compound & space group & theory & F$_{vib}$(200 K) [meV atom⁻¹] \\
\hline
YEr$_{5}$Mg$_{24}$Ti$_{2}$ & P4/m, No. 83 & ML-r²SCAN & 9 \\
BaLaPO$_{6}$ & P312, No. 149 & ML-r²SCAN & 56 \\